monoclinic PdCoSb6 (C2/m) | ML-r2SCAN+rVV10 | ΔHf: -0.19 eV per atom
tetragonal Zr2ScN3 (I4/mmm) | ML-DFT-r2SCAN | ΔHf: -2.06 eV per atom
monoclinic Fe3TaSc5C2 (Pc) | ML-DFT-r2SCAN | ΔHf: -0.24 eV per atom
triclinic GaGeAsSe (P-1) | ML-r2SCAN+rVV10 | ΔHf: -0.32 eV per atom
Y6Co2Ru (Immm) | ML-DFT-r2SCAN | ΔHf: -0.13 eV per atom
YScRh2Zn2 (P422) | ML-DFT-r2SCAN | ΔHf: -0.69 eV per atom
ZnIn4Sb3 (Pmmm) | ML-r2SCAN+rVV10 | ΔHf: 0.01 eV per atom
tetragonal Au3CdNa2K (I4/mmm) | ML-DFT-r2SCAN | ΔHf: -0.26 eV per atom
monoclinic BeCs2Br4 (P21/m) | ML-r2SCAN+rVV10 | ΔHf: -1.77 eV per atom
Zn4Ga3Al (P-3m1) | ML-DFT-r2SCAN | ΔHf: 0.09 eV per atom
orthorhombic V4Zr2Si5 (Ibam) | ML-DFT-r2SCAN | ΔHf: -0.73 eV per atom
trigonal Be3Pd2Ge (P3m1) | ML-DFT-r2SCAN | ΔHf: -0.27 eV per atom